Properties predicted by machine learning for real and hypothetical materials (not simulated directly).

We ran ML-r2SCAN on Gd₆O₂₅Si₂Sn₆ (space group #92) and found that its energy separation to the next conduction band is 1.0 eV. When K₃Se₂TaTe₂ (space group #42) is calculated with ML-r²SCAN+rVV10, the energy separation to the next conduction band is 0.1 eV. We ran ML-r2SCAN on Ca₃Ce₂HfN₆ (space group #12) and found that its energy separation to the next conduction band is 0.0 eV. When AgBr₄C₄KO₈S₂ (space group #2) is calculated with ML-r²SCAN+rVV10, the energy separation to the next conduction band is 0.1 eV. We ran ML-r²SCAN+rVV10 on C14H38N4NiO10 (space group P-1) and found that its energy separation to the next conduction band is 0.7 eV. When C₈H₉FCs₆O (space group #2) is calculated with ML-r²SCAN+rVV10, the energy separation to the next conduction band is 0.1 eV. When SrTe₃Zn₂ (space group #9) is calculated with ML-r²SCAN+rVV10, the energy separation to the next conduction band is 0.4 eV. We ran ML-r2SCAN on BeFrH₄Rb (space group #63) and found that its energy separation to the next conduction band is 0.4 eV. We ran ML-r2SCAN on BeH₃K (space group #14) and found that its energy separation to the next conduction band is 0.1 eV. When BaCaHgP2 (space group Cmc21) is calculated with ML-r²SCAN+rVV10, the energy separation to the next conduction band is 0.5 eV. We ran ML-r²SCAN+rVV10 on Li3BaAs2 (space group C2/m) and found that its energy separation to the next conduction band is 1.0 eV. When Li₂SSe₃Tl₂ (space group #5) is calculated with ML-r²SCAN+rVV10, the energy separation to the next conduction band is 1.5 eV. We ran ML-r²SCAN+rVV10 on Cs3PrAc2S6 (space group C2/m) and found that its energy separation to the next conduction band is 0.4 eV. We ran ML-r²SCAN+rVV10 on C₁₀H₁₂Li₂N₂O₆S₈ (space group #14) and found that its energy separation to the next conduction band is 0.0 eV. When Cd₂H₅N₁₁O₂ (space group #2) is calculated with ML-r²SCAN+rVV10, the energy separation to the next conduction band is 0.3 eV. When Tl2LaF5 (space group Cmcm) is calculated with ML-r2SCAN, the energy separation to the next conduction band is 0.4 eV.